Neural-network predictions:

formula & functional & interfacial energy per unit area (γ$_{int}$) [J/m2] \\
\hline
RhBi/InGaP$_2$(110) interface & ML-r²SCAN & 0.28 \\
Hf$_3$Rh$_5$/Si(110) interface & ML-r²SCAN & 0.04 \\
TiC on 4H-SiC(0001) & ML-r²SCAN & 1.15 \\
IrSi/Ge(110) interface & ML-r²SCAN & 1.10 \\
ScPd/SiGe(110) interface & ML-r²SCAN & 0.18 \\
Y$_5$Ge$_3$/SiGe(110) interface & ML-r²SCAN & 0.19 \\
VSi$_2$/Ga$_2$AsP(110) interface & ML-r²SCAN & 1.60 \\
Pt5Ga3 on 6H-SiC(0001) & ML-r²SCAN & 0.77 \\